Formula; Space group; Method; Result
Ce3AgSiS7; P63; ML-r2SCAN; high-frequency relative permittivity 6.61
Ca3WO6; R-3; ML-r2SCAN; optical dielectric constant calculated with r2SCAN 3.70
CuSbO(SeO3)2; Cmcm; ML-HSE06; high-frequency relative permittivity 3.89
Lu2In2O7; P1; ML-HSE06; high-frequency relative permittivity 4.02
Ba3Zn6Sn2GeSe6S6; C2/m; ML-HSE06; high-frequency relative permittivity 6.80
BaPbF4; P4/mmm; ML-r2SCAN; optical dielectric constant calculated with r2SCAN 2.74
AlO; P41212; ML-r2SCAN; high-frequency relative permittivity 3.27
Sr5TeSe6; C2/m; ML-r2SCAN and r2SCAN+rVV10; high-frequency relative permittivity 5.66
Tl3Mg2F7; I4/mmm; ML-r2SCAN; high-frequency relative permittivity 3.21
SiAs4Te8; F-43m; ML-r2SCAN; optical dielectric constant calculated with r2SCAN 18.5
YMg3ZnP7; P63/mmc; ML-HSE06; high-frequency relative permittivity 9.1
La2CoPtO6; R-3; ML-r2SCAN+U and HSE06; high-frequency relative permittivity 5.49
NiAlBO4; Pnma; ML-HSE06; high-frequency relative permittivity 3.31
YIrSeO2; Pnma; ML-HSE06+D3; high-frequency relative permittivity 8.0
Sr3CaS4; Cmmm; ML-r2SCAN and r2SCAN+rVV10; high-frequency relative permittivity 4.39
LiSbS2; C2/c; ML-r2SCAN; high-frequency relative permittivity 9.5